Output of a DFT surrogate for known or invented materials (not calculations).

Calculations on amorphous 39.5ZnO-33.1SnO2-15.3In2O3-12.1Ga2O3 (mol%) with ML-r2SCAN+rVV10 (remark: a learned potential made the glass) yield an energy of formation from the elements of -1.76 eV per atom.

Calculations on As on S's site in Sr4Hf3SnS12 (space group I-4) with ML-DD-RSH-CAM (remark: further charges may be stable) yield an ε(-1/0) − Ev of 1.44 eV.

With ML-r2SCAN+rVV10, we obtain for amorphous Ge19As21Si27Te33 (remark: a learned potential made the glass) a mass density (ρ) of 4.61 g/cc.

Calculations on V3Zr2ScN3 (space group Pmmn, no. 59) with ML-r2SCAN yield a modulus of rigidity of 131 GPa.

With ML-r2SCAN+rVV10, we obtain for amorphous 96ZrO2·4GeO2 (remark: a learned potential made the glass) an energy of formation from the elements of -3.59 eV per atom.

Calculations on SrZrN2 (10-14) [R-3m] covered by MgPd (100) [Pm-3m], lattice match 2 with ML-r2SCAN+rVV10 with HSE06 band edges (remark: this method failed a lab check) yield an n-type SBH of 0.12 eV.

With ML-r2SCAN+rVV10, we obtain for amorphous As51Ga6Hf43 (remark: a learned potential made the glass) a mass density (ρ) of 9.78 g/cc.

With ML-r2SCAN with HSE06 band edges, we obtain for Co2Si on Si(110), with segregated S (remark: this method failed a lab check) an n-type SBH of 0.40 eV.

Calculations on the strontium hafnate/PbZrxTi1−xO3 (x = 0.75) heterojunction, coherently strained to (001)-oriented NaTaO3 with an ML model of a dielectric-dependent hybrid + spin-orbit coupling (remark: this method failed a lab check) yield a valence band offset (SrHfO3 relative to PbZr0.75Ti0.25O3) of -1.36 eV.

With ML-r2SCAN, we obtain for Y2Ga4Fe3Pd2 (space group Pm) a B0 of 105 GPa.

With ML-r2SCAN+rVV10, we obtain for amorphous 87.6HfO2-12.4Ta2O5 (mol%) (remark: a learned potential made the glass) a mass density (ρ) of 9.17 g/cc.

Calculations on BaCaGe4 (space group Immm) with ML-r2SCAN yield a modulus of rigidity of 24.7 GPa.

Calculations on Au3Pd2Ag3Ni6Mg8 (space group Pm, no. 6) with ML-r2SCAN yield a B0 of 109 GPa.

With ML-r2SCAN, we obtain for AgIn2Ba4Sb2F (space group C2/m, no. 12) a formation energy from the elements of -1.34 eV per atom.

Calculations on the Er_Sr defect in antiperovskite BiSr3N (in the growth that favours it most) with ML-r2SCAN+rVV10 with HSE06 band edges (remark: further charges may be stable) yield a ΔHf (EF = E_VBM + Eg/2) of 0.39 eV.

With ML-r2SCAN, we obtain for an amorphous SiO2/HfO2 stack with an oxide layer whose cations are 50% barium and 50% protactinium (remark: a learned potential made the glass; this method failed a lab check; the HfO2 is largely crystalline) a shift in threshold voltage of -0.688 V.

Calculations on the HgxCd1−xSe (x = 0.625)/Zn0.1875Mg0.8125S0.625Te0.375 heterojunction, coherently strained to (001)-oriented InP with ML-HSE06 + spin-orbit coupling (remark: this method failed a lab check) yield a conduction band offset (Zn0.1875Mg0.8125S0.625Te0.375 relative to Hg0.625Cd0.375Se) of 1.72 eV.

Calculations on amorphous 46.2Ta2O5-48.5TiO2-5.3Sc2O3 (mol%) with ML-r2SCAN+rVV10 (remark: a learned potential made the glass) yield a modulus of elasticity in tension of 99 GPa.

With ML-r2SCAN+rVV10, we obtain for NaGeN (space group P63mc) a hole eff. mass of 1.11 m0.

Calculations on an amorphous SiO2/HfO2 stack with an oxide layer whose cations are 75% lutetium and 25% polonium with ML-r2SCAN (remark: a learned potential made the glass; this method failed a lab check; the HfO2 is largely crystalline) yield a shift in threshold voltage of -0.614 V.

Calculations on F on Te's site in NaLiTe (space group Pnma) with an ML model of the study of a defect (r2SCAN+rVV10, against HSE06's band edges) (remark: further charges may be stable) yield an E_f(defect) at EF = (EV + EC)/2 for the most favorable chemical potentials of 1.19 eV.

Calculations on Fe6InCr2Ta3(11-20) surface (space group P3m1, no. 156) with ML-r2SCAN yield a work function of 4.27 eV.

With ML-r2SCAN, we obtain for crystalline Mo3NbN4 in contact with a-HfO2 (remark: a learned potential made the glass) an unrelaxed Wad of 2.17 J m-2.

Calculations on the Fe_i defect in SnAl4O7 (space group Pmn21, no. 31) with an ML model of the study of a defect (r2SCAN, against HSE06's band edges) (remark: further charges may be stable) yield an E_f(defect) at EF = (EV + EC)/2 for the most favorable chemical potentials of 1.79 eV.